| crystal | functional | remark | interface separation energy [J/m^2] |
|---|---|---|---|
| HfN(100) on a Li3Sb(100) substrate | ML-r2SCAN+rVV10 | this method failed a lab check | 1.2 |
| P-6m2 WC(11-20) on P63/mmc Pr(0001) | ML-r2SCAN+rVV10 | this method failed a lab check | 3.5 |
| Fm-3m Ag(111) on Pnma SrRuO3(010) | ML-r2SCAN+rVV10 | this method failed a lab check | 1.6 |
| Cmc21 SrBi2Ta2O9(100) on I-42m Cu2HgGeS4(001) | ML-r2SCAN+rVV10 | this method failed a lab check | 0.5 |
| SrS(100) on a BaTe(100) substrate | ML-r2SCAN+rVV10 | this method failed a lab check | 0.5 |
| PrCd(100) on an Os(0001) substrate | ML-r2SCAN+rVV10 | this method failed a lab check | 3.6 |
| BiSe2(10-1) on a Ba2PdF6(100) substrate | ML-r2SCAN+rVV10 | this method failed a lab check | 0.5 |
| P63/mmc Mg(0001) on P63mc ZnO(10-10) | ML-r2SCAN+rVV10 | this method failed a lab check | 1.8 |
| Ta2O5(100) on a SiSe2(110) substrate | ML-r2SCAN+rVV10 | this method failed a lab check | 0.2 |
| P-3m1 SrMg2Sb2(0001) on P63/mmc Co(10-10) | ML-r2SCAN+rVV10 | this method failed a lab check | 2.0 |
| V2AlC(0001) on an Al6Ge5(10-11) substrate | ML-r2SCAN+rVV10 | this method failed a lab check | 3.7 |
| SrH2(100) on a hexagonal CuAlO2(11-20) substrate | ML-r2SCAN+rVV10 | this method failed a lab check | 1.5 |
| P-4m2 AlInAs2(100) [zincblende (110)] on Cmc21 Si2N2O(110) | ML-r2SCAN+rVV10 | this method failed a lab check | 1.3 |
| P63/mmc Re(10-10) on P-3m1 Pd3P2S8(0001) | ML-r2SCAN+rVV10 | this method failed a lab check | 2.3 |
| LaSeF(10-10) on a NaBr(100) substrate | ML-r2SCAN+rVV10 | this method failed a lab check | 0.4 |
| Immm Nb3B4(001) on Pm-3m SrTiO3(100), fit 2 | ML-r2SCAN+rVV10 | this method failed a lab check | 2.8 |
| Cu2SnTe3(010) on a Tm(0001) substrate | ML-r2SCAN+rVV10 | this method failed a lab check | 2.4 |
| Pd20Te7(11-20) on a BaSe3(100) substrate | ML-r2SCAN+rVV10 | this method failed a lab check | 1.3 |
| tetragonal GeO2(101) on a Hf(0001) substrate | ML-r2SCAN+rVV10 | this method failed a lab check | 5.4 |
| Ta(110) on a ZrSe3(001) substrate | ML-r2SCAN+rVV10 | this method failed a lab check | 2.9 |
| Fm-3m MgO(100) on R-3m Ca2PI(10-14), fit 2 | ML-r2SCAN+rVV10 | this method failed a lab check | 0.5 |
| CsICl2(10-11) on a Hf3Ge2(100) substrate | ML-r2SCAN+rVV10 | this method failed a lab check | 2.5 |
| PrScO3(100) on a HfTe3(001) substrate | ML-r2SCAN+rVV10 | this method failed a lab check | 0.4 |
| Im-3m Li(100) on Cmc21 Rb2S3(110) | ML-r2SCAN+rVV10 | this method failed a lab check | 1.2 |
| Pt(100) on a MnGa(001) substrate | ML-r2SCAN+rVV10 | this method failed a lab check | 5.6 |
| Ti(0001) on a K2Te(110) substrate, lattice match 2 | ML-r2SCAN+rVV10 | this method failed a lab check | 1.1 |
| As2Te3(001) on a HfH2(101) substrate | ML-r2SCAN+rVV10 | this method failed a lab check | 1.3 |
| LaNbO4(010) on a ScB12(110) substrate | ML-r2SCAN+rVV10 | this method failed a lab check | 1.7 |
| SnS2(0001) on a Ba2TiSi2O8(100) substrate | ML-r2SCAN+rVV10 | this method failed a lab check | 0.3 |
| ZrGe2(010) on an AlInP2(100) [zincblende (110)] substrate | ML-r2SCAN+rVV10 | this method failed a lab check | 1.8 |
| BaB2Se6(001) on a SnF3(110) substrate | ML-r2SCAN+rVV10 | this method failed a lab check | 0.2 |
| Cs2SnCl6(110) on a HoN(100) substrate | ML-r2SCAN+rVV10 | this method failed a lab check | 0.4 |